{"formula": "MgCd2S3", "sg": "#44", "case": "strontium replacing sulfur, growth conditions most conducive to defect formation", "xc": "ML-r2SCAN with HSE06 band edges", "remark": "further charges may be stable", "E_form (E_F at midgap) [eV]": 2.4}
{"formula": "AgFeS2", "sg": "I-42d", "case": "P on S's site", "xc": "an ML model of the study of a defect (r2SCAN, against HSE06's band edges)", "remark": "further charges may be stable", "ΔE_f of the defect at midgap under optimal growth conditions for its formation [eV]": 1.5}